Estimated by a model fitted to DFT

{"compound": "rutile TiO2", "space_group": "P42/mnm", "system": "Ga on Ti's site next to Si on Ti's site", "method": "estimated DFT-HSE06", "association energy (positive means attraction) for neutral pair from neutral constituents [eV]": 0.25}
{"compound": "GeO2", "space_group": "P42/mnm", "system": "Mn migration by the interstitial mechanism, rutile, charge +3", "method": "ML-predicted DFT-r2SCAN", "migration barrier [eV]": 0.87}
{"compound": "zincblende zinc(II) selenide", "space_group": "F-43m, No. 216", "system": "substitutional Ti impurity at the Zn site paired with a substitutional Mn impurity at the Zn site", "method": "surrogate DFT-HSE06", "remark": "shallow levels aren't counted", "(+/0) defect level above the top of the valence band [eV]": 1.61}
{"compound": "beta-silicon nitride", "system": "substitutional Sr impurity at the Si site paired with a substitutional C impurity at the Si site", "method": "ML-DFT-HSE06", "remark": "shallow levels aren't counted", "(-/2-) defect level above the top of the valence band [eV]": 2.44}
{"compound": "m-zirconium oxide", "system": "Zr-site vacancy paired with a substitutional Li impurity at the Zr site", "method": "estimated DFT-HSE06", "association energy (positive means attraction) for Li_Zr^{×} + V_Zr^{×} → (Li_Zr–V_Zr)^{×} [eV]": 1.26}
{"compound": "ordered Hf0.5Zr0.5O2", "space_group": "Pc, No. 7", "system": "Hf-on-Zr antisite defect paired with a substitutional Cu impurity at the Zr site, ordered alloy", "method": "surrogate DFT-HSE06", "association energy (positive means attraction) for Cu_Zr′′ + Hf_Zr^{×} → (Cu_Zr–Hf_Zr)′′ [eV]": 0.18}
{"compound": "wurtzite GaN", "space_group": "P63mc", "system": "Cu on Ga's site next to Hf on Ga's site", "method": "surrogate DFT-HSE06", "association energy (positive means attraction) for Cu_Ga′′ + Hf_Ga^{•} → (Cu_Ga–Hf_Ga)′ [eV]": 1.08}
{"compound": "c-indium sesquioxide", "system": "substitutional Lu impurity at the In site paired with a substitutional Ge impurity at the In site", "method": "ML-estimated DFT-HSE06", "association energy (positive means attraction) for Fermi level at the host's own trapped hole's level [eV]": 0.05}
{"compound": "HfO2", "space_group": "Pca21", "system": "Li on Hf's site next to a vacancy of O", "method": "ML-DFT-HSE06", "association energy (positive means attraction) for Li_Hf^{×} + V_O^{••} → (Li_Hf–V_O)^{••} [eV]": 1.37}
{"compound": "zincblende gallium(III) arsenide", "space_group": "F-43m, No. 216", "system": "interstitial F atom paired with a substitutional Ag impurity at the Ga site", "method": "ML-predicted DFT-HSE06", "association energy (positive means attraction) for Ag_Ga^{×} + F_i^{•} → (Ag_Ga–F_i)^{•} [eV]": 0.31}
{"compound": "Ge", "space_group": "Fd-3m", "system": "Li migration by the vacancy mechanism, diamond-cubic, on Ge's site, paired with a vacancy of Ge, charge -2", "method": "ML-DFT-r2SCAN", "migration barrier [eV]": 1.21}
{"compound": "theta-Al2O3", "space_group": "C2/m", "system": "Ga on Al's site next to Sb on Al's site", "method": "ML-DFT-HSE06", "remark": "shallow levels aren't counted", "(0/2-) defect level above the top of the valence band [eV]": 6.2}